# Output of a DFT surrogate for materials that may not exist (not simulated directly)

ML-r2SCAN+rVV10 gives Rb2PbPuS4 (P2/m) a Poisson coefficient of 0.271.